A fitted model's guesses for real and hypothetical materials (not simulated directly)

Compound, Space group, Theory, Reflectance dip wavelength [nm]
β-Bi2Pd, -, ML-r²SCAN+rVV10, 562
CaZn2Ge2Ir3, P4/mmm, ML-DFT-r2SCAN, 459
La2Ir3AlSi4 (lanthanum iridium aluminum silicide), P-4m2, ML-DFT-r2SCAN, 487
Ti-Mo-Rh-Au compound Ti4MoRh8Au, C2/m, ML-DFT-r2SCAN, 579
Pt7Pd11Cu3InMn7, P6_3mc, ML-DFT-r2SCAN, 580
HfZrFeCu8Rh, Fm-3m, ML-DFT-r2SCAN, 567
Rh-Ga-Sn compound RhGaSn3, C2/m, ML-DFT-r2SCAN, 556
ordered Zr2Al0.5Ga0.5Ir2, P-1, ML-DFT-r2SCAN, 534
Zr-Ru-Pd compound Zr3Ru2Pd, R-3m, ML-DFT-r2SCAN, 455
Sc2Sr2Ge2O, I4/mmm, ML-DFT-r2SCAN, 500
Sr-Ag-Ir-Pd compound Sr12Ag2Ir9Pd, P321, ML-DFT-r2SCAN, 468
MnInSn2Bi2, Cmcm, ML-DFT-r2SCAN, 507
La-Pd-Ag-Bi compound La2Pd4AgBi3, P-4m2, ML-r²SCAN+rVV10, 501
Ca15Y10Al2V3Ir30, R3m, ML-DFT-r2SCAN, 514
Ti-Cu-Au compound Ti3CuAu2, P4/nmm, ML-DFT-r2SCAN, 511
Ni-Ir-Zn-Ag compound Ni3Ir2ZnAg3, P-62m, ML-DFT-r2SCAN, 453
BaPd2Ge3 (barium palladium germanide), P6/mmm, ML-DFT-r2SCAN, 481
La2MnAg6Sn13Bi3As2, C2, ML-r²SCAN+rVV10, 516
V-Ru-Zn compound V4Ru5Zn, P4/mmm, ML-DFT-r2SCAN, 587
FeCuBi6Rh4, R-3m, ML-DFT-r2SCAN, 457
NbGaPtAl, P4mm, ML-DFT-r2SCAN, 509
Sc2TiZnO (scandium titanium zinc oxide), P4/mmm, ML-DFT-r2SCAN, 614
Sc-Mg-Rh-Y compound ScMgRhY, F-43m, ML-DFT-r2SCAN, 622
Hf2CAs, P6_3/mmc, ML-DFT-r2SCAN, 500